Estimated by a model fitted to DFT

I4/mcm W5Si3(100) on a Pm-3m TiRu(100) substrate | ML-predicted r²SCAN+rVV10 | work of separation (WoS): 3.64 J/m^2
Fm-3m Pd(100) on P4/nmm CaHCl(001) | ML-predicted r²SCAN+rVV10 (remark: this method failed a lab check: work of separation) | work of separation (WoS): 0.68 J/m^2
Pnma Ir2Si(001) on P63/mmc WS2(0001) | ML-predicted r²SCAN+rVV10 (remark: this method failed a lab check: work of separation) | work of separation (WoS): 0.89 J/m^2
I4/mmm WSi2(101) on a R-3c CaCO3(10-14) substrate | ML-predicted r²SCAN+rVV10 (remark: this method failed a lab check: work of separation) | work of separation (WoS): 0.67 J/m^2
I4/m Hf5Te4(110) on a P-62m Pd2Ge(11-21) substrate | ML-predicted r²SCAN+rVV10 | work of separation (WoS): 1.81 J/m^2
Fm-3m Mg2Sn(111) on a R-3m TlBiS2(0001) substrate | ML-predicted r²SCAN+rVV10 | work of separation (WoS): 0.33 J/m^2
I4/m Nb5Se4(110) on R-3m NaHF2(01-12) | ML-predicted r²SCAN+rVV10 (remark: this method failed a lab check: work of separation) | work of separation (WoS): 0.4 J/m^2
P6422 TaSi2(0001) on a Cmcm YGe(010) substrate | ML-predicted r²SCAN+rVV10 | work of separation (WoS): 2.87 J/m^2